Surrogate-model predictions

{"formula": "cubic Pd3Sn(111) covered by hexagonal Ti2GaC(0001)", "xc": "ML-estimated r2SCAN+rVV10", "ideal work of separation (W_sep) [J/m²]": 4.25}
{"formula": "P63/mmc Ti2AlN(0001) on P63/mmc GaS(0001)", "xc": "ML-estimated r2SCAN+rVV10", "remark": "this method failed a lab check: work of separation", "ideal work of separation (W_sep) [J/m²]": 1.85}